Properties predicted by machine learning for possibly hypothetical materials

When Ge/Si0.875Ge0.125 on Si0.75Ge0.25(001) is calculated with ML-HSE06+SOC (remark: this method failed a lab check), the hole barrier from Ge into Si₀.₈₇₅Ge₀.₁₂₅ is 0.87 eV.
When the Al₀.₉₃₇₅Ga₀.₀₆₂₅As₀.₉₃₇₅P₀.₀₆₂₅/InP heterojunction, pseudomorphic on GaAs(110) is calculated with ML-HSE06+SOC (remark: this method failed a lab check), the hole barrier from Al₀.₉₃₇₅Ga₀.₀₆₂₅As₀.₉₃₇₅P₀.₀₆₂₅ into InP is -0.30 eV.
When the AlGaN (Al content 62.5%)/In₀.₀₆₂₅Al₀.₄₃₇₅Ga₀.₅N heterojunction, pseudomorphic on GaN(0001) is calculated with ML-HSE06+SOC (remark: this method failed a lab check), the hole barrier from Al₀.₆₂₅Ga₀.₃₇₅N into In₀.₀₆₂₅Al₀.₄₃₇₅Ga₀.₅N is -0.14 eV.
We ran ML-HSE06+SOC on Al0.125Ga0.875As0.625P0.375/In0.3125Al0.125Ga0.5625P on GaP(110) (remark: this method failed a lab check) and found that its hole barrier from Al₀.₁₂₅Ga₀.₈₇₅As₀.₆₂₅P₀.₃₇₅ into In₀.₃₁₂₅Al₀.₁₂₅Ga₀.₅₆₂₅P is 0.31 eV.
When Ge/Al0.5625Ga0.4375As0.8125P0.1875 on GaAs(110) is calculated with ML-HSE06+SOC (remark: this method failed a lab check), the hole barrier from Ge into Al₀.₅₆₂₅Ga₀.₄₃₇₅As₀.₈₁₂₅P₀.₁₈₇₅ is 1.04 eV.
When the In₀.₇₅Ga₀.₂₅As₀.₈₁₂₅Sb₀.₁₈₇₅/GaAsSb (Sb content 75%) heterojunction, pseudomorphic on InP(001) is calculated with ML-HSE06+SOC (remark: this method failed a lab check), the hole barrier from In₀.₇₅Ga₀.₂₅As₀.₈₁₂₅Sb₀.₁₈₇₅ into GaAs₀.₂₅Sb₀.₇₅ is -0.30 eV.
When the MgSe/InP heterojunction, pseudomorphic on In₀.₃₁₂₅Ga₀.₆₈₇₅As(001) is calculated with ML-HSE06+SOC (remark: this method failed a lab check), the hole barrier from MgSe into InP is -1.38 eV.
We ran ML-HSE06+SOC on the InGaSb (In content 18.75%)/AlAs heterojunction, pseudomorphic on GaSb(001) (remark: this method failed a lab check) and found that its hole barrier from In₀.₁₈₇₅Ga₀.₈₁₂₅Sb into AlAs is 0.91 eV.
When the InGaP (In content 75%)/AlAs heterojunction, pseudomorphic on In₀.₆₂₅Al₀.₃₇₅As(110) is calculated with ML-HSE06+SOC (remark: this method failed a lab check), the hole barrier from In₀.₇₅Ga₀.₂₅P into AlAs is 0.03 eV.
We ran ML-HSE06+SOC on the In₀.₃₇₅Ga₀.₆₂₅As₀.₈₁₂₅Sb₀.₁₈₇₅/InGaSb (In content 18.75%) heterojunction, pseudomorphic on InP(110) (remark: this method failed a lab check) and found that its hole barrier from In₀.₃₇₅Ga₀.₆₂₅As₀.₈₁₂₅Sb₀.₁₈₇₅ into In₀.₁₈₇₅Ga₀.₈₁₂₅Sb is -0.74 eV.
We ran ML-HSE06+SOC on ZnSe0.5625Te0.4375/InP on GaAs(001) (remark: this method failed a lab check) and found that its hole barrier from ZnSe₀.₅₆₂₅Te₀.₄₃₇₅ into InP is 0.10 eV.
When InP0.8125Sb0.1875/Hg0.625Cd0.375S on InP(001) is calculated with ML-HSE06+SOC (remark: this method failed a lab check), the hole barrier from InP₀.₈₁₂₅Sb₀.₁₈₇₅ into Hg₀.₆₂₅Cd₀.₃₇₅S is 0.79 eV.
We ran ML-HSE06+SOC on the AlGaAs (Al content 93.75%)/GaAsSb (Sb content 18.75%) heterojunction, pseudomorphic on GaAs(001) (remark: this method failed a lab check) and found that its hole barrier from Al₀.₉₃₇₅Ga₀.₀₆₂₅As into GaAs₀.₈₁₂₅Sb₀.₁₈₇₅ is -0.86 eV.
We ran ML-HSE06+SOC on the InAs/In₀.₂₅Al₀.₆₂₅Ga₀.₁₂₅Sb heterojunction, pseudomorphic on GaSb(001) (remark: this method failed a lab check) and found that its hole barrier from InAs into In₀.₂₅Al₀.₆₂₅Ga₀.₁₂₅Sb is -0.44 eV.
We ran ML-HSE06+SOC on the InAlP (In content 68.75%)/GaAsP (P content 18.75%) heterojunction, pseudomorphic on GaAs(110) (remark: this method failed a lab check) and found that its hole barrier from In₀.₆₈₇₅Al₀.₃₁₂₅P into GaAs₀.₈₁₂₅P₀.₁₈₇₅ is -0.44 eV.
When the AlAsP (P content 12.5%)/In₀.₁₂₅Al₀.₄₃₇₅Ga₀.₄₃₇₅P heterojunction, pseudomorphic on In₀.₃₇₅Ga₀.₆₂₅P(001) is calculated with ML-HSE06+SOC (remark: this method failed a lab check), the hole barrier from AlAs₀.₈₇₅P₀.₁₂₅ into In₀.₁₂₅Al₀.₄₃₇₅Ga₀.₄₃₇₅P is 0.05 eV.
We ran ML-HSE06+SOC on the SiGe (Ge content 90.625%)/In₀.₀₆₂₅Al₀.₂₅Ga₀.₆₈₇₅As heterojunction, pseudomorphic on Ge₀.₉₃₇₅Sn₀.₀₆₂₅(001) (remark: this method failed a lab check) and found that its hole barrier from Si₀.₀₉₃₇₅Ge₀.₉₀₆₂₅ into In₀.₀₆₂₅Al₀.₂₅Ga₀.₆₈₇₅As is 0.64 eV.
We ran ML-HSE06+SOC on In0.75Ga0.25As0.8125P0.1875/AlP on InSb(001) (remark: this method failed a lab check) and found that its hole barrier from In₀.₇₅Ga₀.₂₅As₀.₈₁₂₅P₀.₁₈₇₅ into AlP is 0.31 eV.
When the InGaAs (In content 56.25%)/InAlAs (In content 75%) heterojunction, pseudomorphic on In₀.₃₇₅Al₀.₆₂₅As(001) is calculated with ML-HSE06+SOC (remark: this method failed a lab check), the hole barrier from In₀.₅₆₂₅Ga₀.₄₃₇₅As into In₀.₇₅Al₀.₂₅As is 0.07 eV.
We ran ML-HSE06+SOC on the MgS/In₀.₄₃₇₅Al₀.₁₂₅Ga₀.₄₃₇₅As heterojunction, pseudomorphic on InAs₀.₃₁₂₅P₀.₆₈₇₅(110) (remark: this method failed a lab check) and found that its hole barrier from MgS into In₀.₄₃₇₅Al₀.₁₂₅Ga₀.₄₃₇₅As is -2.17 eV.
When the In₀.₁₂₅Al₀.₁₂₅Ga₀.₇₅N/In₀.₁₈₇₅Al₀.₃₇₅Ga₀.₄₃₇₅N heterojunction, pseudomorphic on GaN(101̄0) is calculated with ML-HSE06+SOC (remark: this method failed a lab check), the hole barrier from In₀.₁₂₅Al₀.₁₂₅Ga₀.₇₅N into In₀.₁₈₇₅Al₀.₃₇₅Ga₀.₄₃₇₅N is 0.10 eV.
We ran ML-HSE06+SOC on the GaAs/Al₀.₆₂₅Ga₀.₃₇₅P₀.₃₁₂₅Sb₀.₆₈₇₅ heterojunction, pseudomorphic on InP(001) (remark: this method failed a lab check) and found that its hole barrier from GaAs into Al₀.₆₂₅Ga₀.₃₇₅P₀.₃₁₂₅Sb₀.₆₈₇₅ is -0.05 eV.
When the AlAsP (P content 25%)/AlGaP (Al content 31.25%) heterojunction, pseudomorphic on GaAs₀.₂₅P₀.₇₅(001) is calculated with ML-HSE06+SOC (remark: this method failed a lab check), the hole barrier from AlAs₀.₇₅P₀.₂₅ into Al₀.₃₁₂₅Ga₀.₆₈₇₅P is 0.09 eV.
When Al0.25Ga0.75As/Al0.75Ga0.25As0.75P0.25 on InP(001) is calculated with ML-HSE06+SOC (remark: this method failed a lab check), the hole barrier from Al₀.₂₅Ga₀.₇₅As into Al₀.₇₅Ga₀.₂₅As₀.₇₅P₀.₂₅ is 0.33 eV.